A fitted model's guesses for known or invented materials (not first-principles results).

With ML-r²SCAN+rVV10, we obtain for a hexagonal MoS2(0001)/NaScO2(10-14) stack (remark: this method failed a lab check) a work of separation of 0.40 J/m^2.